Surrogate-model predictions for real and hypothetical materials:

Q: What does ML-r2SCAN+rVV10 with HSE06 band edges give for CuPd(110) on CaZrO3(001) (orthorhombic perovskite structure)?
A: The electron Schottky barrier is 2.34 eV.

Q: What does ML-r2SCAN+rVV10 with HSE06 band edges give for Pt(001) on Y2O3(110) (bixbyite structure)?
A: The electron Schottky barrier is 2.96 eV.

Task: estimate the ML-r2SCAN+rVV10 with HSE06 band edges result for the LaScO3(100)/Be(0001) interface.
Answer: electron Schottky barrier 2.04 eV

Q: What does ML-r2SCAN+rVV10 with HSE06 band edges give for Ag(111) on Li2O(111) (antifluorite structure)?
A: The electron Schottky barrier is 5.06 eV.

Q: What does ML-r2SCAN+rVV10 with HSE06 band edges give for Pb(001) on Ta2O5(110) (B-type pentoxide structure)?
A: The electron Schottky barrier is 1.77 eV.

Q: What does ML-r2SCAN+rVV10 with HSE06 band edges give for the Sr-ended SrHfO3(010)/Ga(010) interface?
A: The electron Schottky barrier is 2.04 eV.

Task: estimate the ML-r2SCAN+rVV10 with HSE06 band edges result for the Pb-ended PbTiO3(100)/Pt3Sn(111) interface.
Answer: electron Schottky barrier 1.79 eV

Q: What does ML-r2SCAN+rVV10 with HSE06 band edges give for the YAlO3(100)/Pt(001) interface?
A: The electron Schottky barrier is 4.04 eV.